These calculated values have been blurred a little, so none is exact.

Q: What is the approximate r2SCAN+rVV10 ideal work of separation for P21/c SrBiO3(010)/Fm-3m GeTe(110)? A: 0.75 J/m².
With approximate r2SCAN+rVV10, the ideal work of separation for Pn-3m SiC2N4(110)/F-43m AlP(110) is about 1.14 J/m².
The approximate r2SCAN+rVV10 value of the ideal work of separation for C2/m CuAl(001)/I-42d MgSiAs2(001) (remark: this method failed a lab check: work of separation) is 2.35 J/m².
Result for I4/mmm TiAl3(101) on Fddd TiGe2(111), approximate r2SCAN+rVV10 level, ideal work of separation: about 3.1 J/m².
The approximate r2SCAN+rVV10 functional places the ideal work of separation for Ba(110) on C-ended MoC(0001) (tungsten carbide structure) at 3.04 J/m².
Result for Fm-3m TaC(100)/F-43m YNiSb(100) (remark: this method failed a lab check: work of separation), approximate r2SCAN+rVV10 level, ideal work of separation: 1.53 J/m².
The approximate r2SCAN+rVV10 data give the ideal work of separation for Pm-3m YZn(111) on R-3 ZnTiO3(0001) (remark: this method failed a lab check: work of separation) as about 3.7 J/m².
Evaluating the ideal work of separation for Pnnm RuSb2(110)/P-3m1 CaI2(0001) with approximate r2SCAN+rVV10 gives about 0.16 J/m².
The ideal work of separation for Fddd TiSi2(001)/R-3m CaGa2As2(10-14) (remark: this method failed a lab check: work of separation), according to approximate r2SCAN+rVV10, is about 1.2 J/m².
For reference, the approximate r2SCAN+rVV10 ideal work of separation for Imm2 Cu2GeTe3(121) on I4/mcm Mo5Ge3(101) is about 2.29 J/m².
